Surrogate-model predictions

ML-predicted r2SCAN+rVV10 gives Sr(111) bonded to SrSnO3(001) (orthorhombic perovskite structure) (remark: this method failed a lab check: a work of adhesion's change between two substrates) an interfacial work of separation of 2.36 J m-2.

ML-predicted r2SCAN+rVV10 predicts that GdGaO3(001)/YNiSb(110) has an interfacial work of separation of 1.38 J m-2.

ML-predicted r2SCAN+rVV10 gives ScAlN2(010) [wurtzite (10-10)]/SiO2(110) [I-42d] an interfacial work of separation of 2.72 J m-2.

ML-predicted r2SCAN+rVV10 predicts that P4/mmm MnGa(001) on I-42d AgInS2(101) (remark: this method failed a lab check: work of separation) has an interfacial work of separation of 2.19 J m-2.

ML-predicted r2SCAN+rVV10 predicts that R-3m SrCN2(01-12) on P63mc ZnO(11-20) has an interfacial work of separation of 0.94 J m-2.

ML-predicted r2SCAN+rVV10 predicts that Pm-3n W(111) on P63/mmc Cr2AlC(0001) has an interfacial work of separation of 5.53 J m-2.

ML-predicted r2SCAN+rVV10 predicts that Ag(100)/LaCuOS(001) (remark: this method failed a lab check: work of separation) has an interfacial work of separation of 1.69 J m-2.

ML-predicted r2SCAN+rVV10 predicts that V(110) bonded to TiO2-terminated SrTiO3(001) (cubic perovskite structure) (remark: this method failed a lab check: a work of adhesion's change between two substrates) has an interfacial work of separation of 2.97 J m-2.

ML-predicted r2SCAN+rVV10 gives PtCoO2(01-12)/YH2(111) an interfacial work of separation of 2.91 J m-2.

ML-predicted r2SCAN+rVV10 predicts that Zr5Si3(10-10)/AlGaN2(100) [wurtzite (11-20)] (remark: this method failed a lab check: work of separation) has an interfacial work of separation of 3.02 J m-2.

ML-predicted r2SCAN+rVV10 gives tetragonal MoO2(001)/YZn(110) an interfacial work of separation of 3.25 J m-2.

ML-predicted r2SCAN+rVV10 predicts that InS(010)/KBr(110) has an interfacial work of separation of 0.41 J m-2.

ML-predicted r2SCAN+rVV10 predicts that α-W(100)/V3B2(100) has an interfacial work of separation of 6.78 J m-2.

ML-predicted r2SCAN+rVV10 gives P63/mmc CaIn2P2(0001) on R-3c Al2O3(0001) an interfacial work of separation of 0.91 J m-2.

ML-predicted r2SCAN+rVV10 predicts that In(101)/Ag3Sn(021) has an interfacial work of separation of 1.27 J m-2.

ML-predicted r2SCAN+rVV10 gives YH2(111)/TiAl3(101) an interfacial work of separation of 1.94 J m-2.